# Predictions of a model fitted to DFT for known or invented materials

ML-DFT-r2SCAN gives the (0001) surface of NiGeTeO6 (space group P312) an energy of filled surface states above the top of the valence band of 0.281 eV.
ML-r²SCAN+rVV10 gives the (3 1 4) surface plane of AlLiGeSe₄ (space group I-4) an energy of filled surface states above the top of the valence band of 0.500 eV.
ML-DFT-r2SCAN predicts that the (10-10) surface plane of LiCs₃P₂O₆F₂ (space group P-3m1) has an energy of filled surface states above the top of the valence band of 0.138 eV.
ML-DFT-r2SCAN gives the (100) surface of Fe(IO3)2 (space group P21) an energy of filled surface states above the top of the valence band of 0.210 eV.
ML-r²SCAN+U predicts that the (1 0 0) surface plane of MnMgSiO₄ olivine has an energy of filled surface states above the top of the valence band of 0.242 eV.
ML-DFT-r2SCAN gives the (1 0 1) surface plane of CaGeS₃ (space group Pnma) an energy of filled surface states above the top of the valence band of 0.322 eV.
ML-DFT-r2SCAN predicts that the (111) surface of Ba2InSbO6 (space group Fm-3m) has an energy of filled surface states above the top of the valence band of 0.348 eV.
ML-DFT-r2SCAN predicts that the (112) surface of YAlN2 (space group P-4m2) has an energy of filled surface states above the top of the valence band of 0.171 eV.
ML-DFT-r2SCAN gives the (0 1 1) surface plane of ZrBaO₃ (space group P2₁2₁2₁) an energy of filled surface states above the top of the valence band of 0.345 eV.
ML-r²SCAN+U gives the (100) surface of NaCuSi2O6 (space group C2/c) an energy of filled surface states above the top of the valence band of 0.290 eV.
ML-DFT-r2SCAN gives the (1 0 0) surface plane of Tl₂RbFeC₆N₆ (space group P2₁/c) an energy of filled surface states above the top of the valence band of 0.176 eV.
ML-DFT-r2SCAN predicts that the (1 1 0) surface plane of MgBaP₃O₂N₅ (space group P-43n) has an energy of filled surface states above the top of the valence band of 0.494 eV.
ML-DFT-r2SCAN predicts that the (0001) surface plane of Co₂MgF₆ (space group R3) has an energy of filled surface states above the top of the valence band of 0.441 eV.
ML-r²SCAN+U gives the (1 1 0) surface plane of fergusonite MoCaO₄ an energy of filled surface states above the top of the valence band of 0.151 eV.
ML-DFT-r2SCAN predicts that the (1 2 0) surface plane of MgAg₂GeS₄ (space group Pna2₁) has an energy of filled surface states above the top of the valence band of 0.260 eV.
ML-r²SCAN+U predicts that the (2 -1 0) surface plane of Zn₂FeO₉P₂ (space group P1) has an energy of filled surface states above the top of the valence band of 0.293 eV.
ML-DFT-r2SCAN gives the (0001) surface plane of Lu₂Sr₃B₂O₉ (space group P-3m1) an energy of filled surface states above the top of the valence band of 0.335 eV.
ML-DFT-r2SCAN predicts that the (0 0 1) surface plane of TaON (space group P2₁/c) has an energy of filled surface states above the top of the valence band of 0.199 eV.
ML-DFT-r2SCAN predicts that the (0 1 0) surface plane of HfAg₂CaO₄ (space group C2/m) has an energy of filled surface states above the top of the valence band of 0.234 eV.
ML-DFT-r2SCAN gives the (1 0 1) surface plane of ZnSrSi₂P₄ (space group I-4) an energy of filled surface states above the top of the valence band of 0.189 eV.
ML-r²SCAN+U gives the (21-34) surface plane of MoCa₃O₆ (space group R-3) an energy of filled surface states above the top of the valence band of 1.07 eV.
ML-r²SCAN+rVV10 gives the (10-11) surface plane of In₂Cs₃I₉ (space group P6₃/mmc) an energy of filled surface states above the top of the valence band of 0.200 eV.
ML-r²SCAN+U predicts that the (0 1 0) surface plane of Ta₂Ni₂O₇ (space group C2/m) has an energy of filled surface states above the top of the valence band of 0.204 eV.
ML-DFT-r2SCAN gives the (1 0 0) surface plane of Ga₄BaSb₂O₁₂ (space group I4/m) an energy of filled surface states above the top of the valence band of 0.99 eV.
ML-r²SCAN+U predicts that the (0 1 2) surface plane of Mg₂Ba₂ClF₇ (space group P2₁/m) has an energy of filled surface states above the top of the valence band of 0.524 eV.
ML-r²SCAN+U gives the (010) surface of Hf2WO6 (space group P-1) an energy of filled surface states above the top of the valence band of 1.00 eV.
ML-DFT-r2SCAN predicts that the (1 1 1) surface plane of SrH₂Te₂O₈ (space group P2₁/c) has an energy of filled surface states above the top of the valence band of 0.365 eV.
ML-DFT-r2SCAN gives the (130) surface of SrGa2Si3O10 (space group P21/m) an energy of filled surface states above the top of the valence band of 0.78 eV.
ML-DFT-r2SCAN predicts that the (0 0 1) surface plane of MoZnO₄ (space group P-1) has an energy of filled surface states above the top of the valence band of 0.174 eV.
ML-r²SCAN+rVV10 gives the (2 1 1) surface plane of Sn₂PdSe₄ (space group I-42m) an energy of filled surface states above the top of the valence band of 0.166 eV.
ML-DFT-r2SCAN gives the (10-10) surface plane of Al₃Sr₃SbSi₂O₁₄ (space group P321) an energy of filled surface states above the top of the valence band of 1.29 eV.
ML-DFT-r2SCAN predicts that the (011) surface of La3MnGaO7 (space group Ibam) has an energy of filled surface states above the top of the valence band of 0.156 eV.